# Neural-network predictions for possibly hypothetical materials (not calculations)

[ML-r²SCAN+rVV10] BiLa5Te5 (space group C2/m, No. 12): states at Fermi level = 0.40 per eV per atom
[ML-r2SCAN] In5Sr6Ge (space group Cmmm, No. 65): mean sound speed = 2.1 km/s